Estimates, from a fitted model

Columns: ML-estimated forbidden gap [electronvolts]; ML-estimated thermal conductivity [W/(m K)]; ML-estimated volume per atom [Å³ per atom]
BaAl2Bi2O7 3.63 1.60 16.69
K2CdSn3Au2O9 2.56 2.16 15.22
HgAg2SnS4 1.38 0.72 24.3
LaCl2.88Br0.12 6.64 1.13 26.9
Y10S14O 2.81 2.14 21.8
Mg6Be4Al3P2N13 4.79 6.1 9.87
GeS0.06O1.94 (P3_121, no. 152) 5.11 7.9 13.68
La8Y2Se15 (I4_1cd, no. 110) 1.52 0.97 27.1
SnZr0.82Ti0.18Se3 0.87 0.87 25.6
Ag0.9K0.1SbSe2 0.96 0.430 25.5
Li3Ta9(ReO8)4 1.65 2.58 11.37
TlSr0.3Ba1.7PrCu2O7 1.47 2.09 14.53
Na2Ga7O11 4.43 6.6 12.43
La0.98Bi0.2Fe0.8O3 2.12 3.04 12.76
BaNa2Zr3SiS10 2.16 0.85 23.3
In2Se1.59Te1.41 1.35 0.91 32.6
Ba2CuSeO6 2.58 1.93 14.47
Cs2Bi2Cl6 2.09 0.411 34.8
KBiSe0.05S1.95 1.26 0.82 27.4
Si2.82Sn0.18Ge 0.96 23.0 21.2
Zn2WTeO7 (P2_1, no. 4) 4.12 1.27 13.91
Ru0.97Sb0.03O1.9 0.61 25.5 10.42
Ba2GdTaO6 4.61 2.83 15.35
CsYS2.88Se0.12O8 4.59 1.61 17.13
In0.1Tm0.9O6 2.15 1.45 14.93
Te2As2Se5 1.17 0.82 27.2
BBr2CsO3Zn2 5.95 1.72 24.0
KReBr4 (Pbca, no. 61) 2.29 0.84 33.1
AlSb0.95P0.05 (F-43m, no. 216) 1.59 21.1 28.5
GaSi0.5Ge0.5 0.80 9.0 20.1
La5Cu6.33S6.3Te0.7O4 2.16 1.35 17.77
As0.8P3.2Te3 1.07 1.31 26.3